Surrogate-model predictions for materials that may not exist (not simulated directly)

We ran ML-r2SCAN on Ba2InGa3Si4 (P-4m2, No. 115) and found that its average interband ε₂ between 800 and 2500 nm is 19.4. We ran ML-r²SCAN and r²SCAN+rVV10 on vacancy-ordered double perovskite potassium hexabromopalladate(IV) and found that its lattice contribution to the static dielectric constant is 3.32. We ran ML-r²SCAN+rVV10 on a Rb2P3(111)/CaWO4(101) stack, fit 3 and found that its shortest nearest-neighbor distance across the interface is 2.65 angstrom. When CrNiPtIr (Pmm2) is calculated with ML-r2SCAN, the degree of transport spin polarisation is 15 %. When TiCuBeSnPo4 (I-4, No. 82) (at 300 K) is calculated with ML-r²SCAN+rVV10, the median mean free path of heat carriers is 37 nm. When CsSnBi (P-4m2) is calculated with ML-r²SCAN shifted to the HSE06 gap, the optical anisotropy Δn (589 nm) is 0.80. We ran ML-r²SCAN+rVV10 on Na2MnSnS4 (P2/m, No. 10) (at 300 K) and found that its κ_ph is 2.35 W m⁻¹ K⁻¹. We ran ML-r2SCAN on ZrIrIn (Pnma, No. 62) and found that its smallest intraband plasma frequency is 2.69 eV. We ran ML-r2SCAN on Nd5Y4Bi6Br5O20 (C2/m, No. 12) and found that its F_vib(600 K) is -110 meV atom⁻¹. We ran ML-r²SCAN+rVV10 on Cd2TeSe (R3m, No. 160) and found that its elastic constant C13 is 35 GPa. When Hf6C5 (C2/m, No. 12) is calculated with ML-r2SCAN, the volume-normalized absorption cross section of a small nanosphere in water (400–700 nm) is 13.7 μm²/μm³. We ran ML-r²SCAN+rVV10 on Mg9Te4Se2SO2 (C2/m, No. 12) and found that its density is 4.30 g/cm³. We ran ML-r2SCAN on Ti4AlB4 (Immm) and found that its imaginary part of the interband dielectric function at 0.5 eV is 38.2. We ran ML-r2SCAN on HfPtIn6 (P4/mmm, No. 123) and found that its energy of the lowest plasmon mode is 12.5 eV. When In3AsTe3 (P21/m, No. 11) is calculated with ML-r²SCAN+rVV10, the mean vibrational frequency is 109 cm⁻¹. When Ba2NI (C2, No. 5) is calculated with ML-r²SCAN + SOC, the spin-splitting coefficient α for conduction electrons is 0.0707 eV Å.